Values estimated by a neural network (not calculations)

We ran ML-HSE06+SOC on the In0.3125Ga0.6875As0.375Sb0.625/AlAs0.3125Sb0.6875 interface on AlSb(001) (remark: this method failed a lab check) and found that its hole barrier from the first layer into the second is 0.4 eV.